# Learned estimates of DFT results for known or invented materials (not calculations)

ML-r²SCAN+rVV10 gives non-crystalline silicon titanium oxynitride (Ti/(Si+Ti) = 0.47, N/(N+O) = 0.2) (remark: a learned potential made the glass) a Young's modulus of 105 GPa.
ML-HSE06 hybrid DFT predicts that the (101) calcium thiosilicate surface (Ama2) (from the bulk band edges) has an ionization potential of 6.83 eV.